Estimated by a model fitted to DFT

1. Cmc21 HfGeTe4(010) on P63/mmc SrIn2P2(0001): estimated r2SCAN+rVV10 work per unit area to separate the interface into two free surfaces 0.8 J m-2
2. F-43m YPtSb(110) with an I-4 BAsO4(100) overlayer: estimated r2SCAN+rVV10 work per unit area to separate the interface into two free surfaces 1.1 J m-2
3. Cmc21 BaZnF4(010) with a C2/m Al2O3(100) overlayer: estimated r2SCAN+rVV10 work per unit area to separate the interface into two free surfaces 0.7 J m-2
4. Pm-3m BaNbO3(100) with a Fd-3m SrPd2(111) overlayer: estimated r2SCAN+rVV10 work per unit area to separate the interface into two free surfaces 1.4 J m-2
5. Fd-3m ScNi2(111) with an I41md NbAs(001) overlayer: estimated r2SCAN+rVV10 work per unit area to separate the interface into two free surfaces 4.3 J m-2
6. P-3m1 PdTe2(0001) with a C2/m TaAs2(10-1) overlayer: estimated r2SCAN+rVV10 work per unit area to separate the interface into two free surfaces 0.7 J m-2
7. P63/mmc PtSb(10-10) with a Pm-3m CuAu3(110) overlayer: estimated r2SCAN+rVV10 work per unit area to separate the interface into two free surfaces 2.1 J m-2
8. Pbca HfO2(011) with a Cmc21 Ge2ON2(110) overlayer: estimated r2SCAN+rVV10 work per unit area to separate the interface into two free surfaces 2.4 J m-2
9. Pm-3m YPd3(100) on Fm-3m LaBi(100): estimated r2SCAN+rVV10 work per unit area to separate the interface into two free surfaces 2.1 J m-2
10. Ni(111) on LaB6(111): estimated r2SCAN+rVV10 (remark: this method has passed no lab check, and failed one on pairs that react) reversible work per unit area to separate the interface into two free surfaces 2.9 J m-2
11. Pnma LaAsTe(101) with a Pm-3m NiAl(110) overlayer: estimated r2SCAN+rVV10 (remark: this method failed a lab check: work of separation) work per unit area to separate the interface into two free surfaces 0.9 J m-2
12. P-4m2 CdZnTe2(100) [zincblende (110)] with a P4/mbm Mo3B2(110) overlayer: estimated r2SCAN+rVV10 (remark: this method failed a lab check: work of separation) work per unit area to separate the interface into two free surfaces 2.1 J m-2
13. V(110) on β-silicon nitride-type Si3N4(10−10): estimated r2SCAN+rVV10 (remark: this method failed its lab check) reversible work per unit area to separate the interface into two free surfaces 3.7 J m-2
14. P21/m Ta2Se3(10-1) on Fm-3m TbN(100): estimated r2SCAN+rVV10 (remark: this method failed a lab check: work of separation) work per unit area to separate the interface into two free surfaces 0.7 J m-2
15. Al(111) on Ti-ended Ti2AlN(0001) (211 MAX structure): estimated r2SCAN+rVV10 (remark: this method has passed no lab check, and failed one on pairs that react) reversible work per unit area to separate the interface into two free surfaces 4 J m-2
16. R3m InSe(0001) with a P21/m NbSe3(10-1) overlayer: estimated r2SCAN+rVV10 (remark: this method failed a lab check: work of separation) work per unit area to separate the interface into two free surfaces 0.2 J m-2